Estimates for ideal, clean interfaces

When Sc₂O₂S(0001) (P6₃/mmc) on KErS₂(0001) (R3̄m) is calculated with ML-estimated r2SCAN+rVV10, the work of separation is 0.24 J/m².
When TiH₂(112) (I4/mmm) on W₂C(101) (Pbcn) is calculated with ML-estimated r2SCAN+rVV10, the work of separation is 3.84 J/m².
When Ti(0001) on top of W₂C(111) (ζ-Fe2N type) is calculated with ML-estimated r2SCAN+rVV10 (remark: this method has passed no lab check, and failed one on pairs that react), the work of separation is 5.14 J/m².
When Pnma LaFeO3(110) on F-43m AlP(110) is calculated with ML-estimated r2SCAN+rVV10, the work of separation is 1.72 J/m².